MgWO4 (010) [P2/c]/BaAgP (0001) [P63/mmc] junction by ML-r²SCAN+rVV10 (remark: this method failed a lab check) -> work of separation 0.59 J/m2
InS (100) [Pnnm]/Ca2SnO4 (010) [Pbam] junction by ML-r²SCAN+rVV10 (remark: this method failed a lab check) -> work of separation 0.93 J/m2
Pm-3m LiTl(110) on P-3m1 PtTe2(0001) by ML-r²SCAN+rVV10 (remark: this method failed a lab check) -> work of separation 0.79 J/m2
V3B2 (201) [P4/mbm]/Pr (0001) [P63/mmc] junction by ML-r²SCAN+rVV10 (remark: this method failed a lab check) -> work of separation 3.08 J/m2
Pnma Ca2Sn(100) on P6/mmm YSi2(10-10), fit 2 by ML-r²SCAN+rVV10 (remark: this method failed a lab check) -> work of separation 1.31 J/m2
Y3Al5O12 (110) [Ia-3d]/HfSiO4 (101) [I41/amd] junction by ML-r²SCAN+rVV10 (remark: this method failed a lab check) -> work of separation 2.78 J/m2
P-6c2 BaTiSi3O9(0001) on I41/a ZrGeO4(112), fit 2 by ML-r²SCAN+rVV10 (remark: this method failed a lab check) -> work of separation 2.22 J/m2
Fm-3m SrF2(111) on P6322 SrTa4O11(10-12) by ML-r²SCAN+rVV10 (remark: this method failed a lab check) -> work of separation 1.02 J/m2
P63/mmc C(0001) on P63/mmc Hf2S(0001) by ML-r²SCAN+rVV10 (remark: this method failed a lab check) -> work of separation 1.95 J/m2
MoP (10-10) [P-6m2]/GaAs (100) [F-43m] junction by ML-r²SCAN+rVV10 (remark: this method failed a lab check) -> work of separation 1.55 J/m2
Pm-3m AuZn(110) on Cmcm YBO3(100) by ML-r²SCAN+rVV10 (remark: this method failed a lab check) -> work of separation 1.15 J/m2
NaBr (110) [Fm-3m]/NiFe2O4 (100) [Imma] [spinel (110)] junction by ML-r²SCAN+rVV10 (remark: this method failed a lab check) -> work of separation 0.84 J/m2